At the ML-r2SCAN meta-GGA level, the Mo$_{6}$SbS$_{8}$(11-20) surface (#148) shows a work function Φ of 5.27 eV. According to ML-r²SCAN+rVV10, amorphous aluminum zirconium silicon oxide (Zr/(Al+Zr+Si) = 0.11, Si/(Al+Zr+Si) = 0.07) (remark: a learned potential made the glass) has a density (d) of 3.44 g/cm³.